# Output of a DFT surrogate for real and hypothetical materials (not simulated directly)

ML-r2SCAN+rVV10 run on RbIn3As2Te2 (#53), temperature: 300 finished: isotopically pure average lattice thermal conductivity at room temperature (r2SCAN, BTE) = 1.1 W/mK
ML-r2SCAN meta-GGA run on intermetallic AuNb3 (131) (#63) finished: WF = 4.4 eV